Neural-network predictions for real and hypothetical materials:

We ran ML-DFT-r2SCAN on ordered Sr₀.₅Ca₀.₅In₀.₅Ga₀.₅H₅ [Pnma, orthorhombic] and found that its maximum phonon frequency is 1842 cm-1. We ran ML-DFT-r2SCAN on Sn₂Cu₂Hf [I4/mmm, tetragonal] and found that its maximum phonon frequency is 231 cm-1. When GaMgH₆ [R3̄, rhombohedral] is calculated with ML-r²SCAN+U, the maximum phonon frequency is 2241 cm-1. We ran ML-DFT-r2SCAN on TaF2 [Fm-3m] and found that its maximum phonon frequency is 504 cm-1. When CuNiAs₂Pb₂O₈ [P1̄, triclinic] is calculated with ML-DFT-r2SCAN, the maximum phonon frequency is 864 cm-1. We ran ML-r²SCAN+U on MnAlTiP₃O₁₂ [R3c, rhombohedral] and found that its maximum phonon frequency is 1267 cm-1. When Co₆V₇ [R3̄m, rhombohedral] is calculated with ML-DFT-r2SCAN, the maximum phonon frequency is 368 cm-1. When VKS₂ [P6₃/mmc, hexagonal] is calculated with ML-DFT-r2SCAN, the maximum phonon frequency is 385 cm-1. When Te6SeSO16 [P-1] is calculated with ML-r²SCAN+rVV10, the maximum phonon frequency is 1073 cm-1. When TiCdSiO₅ [Cc, monoclinic] is calculated with ML-DFT-r2SCAN, the maximum phonon frequency is 1054 cm-1. When PdCs₂C₂ [P3̄m1, trigonal] is calculated with ML-DFT-r2SCAN, the maximum phonon frequency is 1756 cm-1. We ran ML-r²SCAN+rVV10 on As₂TeSe₆ [R3, rhombohedral] and found that its maximum phonon frequency is 266 cm-1.